Surrogate-model predictions

## Fm-3m Cu(110) grown on P2/c Lu<sub>2</sub>WO<sub>6</sub>(001)
estimated r²SCAN+rVV10 results
remark: this method failed a lab check: work of separation
interface separation energy: 1.55 J/m2

## R-3c LaAlO3(11-20) on Fm-3m SrO(100)
estimated r²SCAN+rVV10 results
interface separation energy: 0.85 J/m2

## I4/mcm Ta2Si(101) on Fm-3m LiF(100)
estimated r²SCAN+rVV10 results
remark: this method failed a lab check: work of separation
interface separation energy: 0.46 J/m2

## P63mc MoN(10-10) on P-6m2 MoC(10-10)
estimated r²SCAN+rVV10 results
interface separation energy: 4.27 J/m2

## Sc(0001) bonded to Ta-ended Ta<sub>2</sub>AlC(0001)
estimated r²SCAN+rVV10 results
remark: this method has passed no lab check, and failed one on pairs that react
work of interfacial separation per unit area: 3.75 J/m2

## I4<sub>1</sub>md TaAs(001) grown on P-3m1 Ho<sub>2</sub>O<sub>2</sub>Se(01-11)
estimated r²SCAN+rVV10 results
remark: this method failed a lab check: work of separation
interface separation energy: 1.69 J/m2

## Nb(110) bonded to C49-type TiSi<sub>2</sub>(001)
estimated r²SCAN+rVV10 results
remark: this method has passed no lab check, and failed one on pairs that react
work of interfacial separation per unit area: 4.22 J/m2

## Ru(0001) on BaF2(111) (fluorite structure)
estimated r²SCAN+rVV10 results
remark: this method failed a lab check: a work of adhesion's change between two substrates
work of interfacial separation per unit area: 0.64 J/m2

## Fm-3m KH(100) grown on P6<sub>3</sub>mc CdBr<sub>2</sub>(0001) [4H polytype]
estimated r²SCAN+rVV10 results
interface separation energy: 0.18 J/m2

## Im-3m V(100) on Fm-3m MgS(100)
estimated r²SCAN+rVV10 results
remark: this method failed a lab check: work of separation
interface separation energy: 1.46 J/m2

## Tl(0001) bonded to CaZrO<sub>3</sub>(001)
estimated r²SCAN+rVV10 results
remark: this method failed a lab check: a work of adhesion's change between two substrates
work of interfacial separation per unit area: 0.52 J/m2

## I-4 Ti<sub>3</sub>Ge(110) grown on Pm-3m TmAu(111)
estimated r²SCAN+rVV10 results
interface separation energy: 2.55 J/m2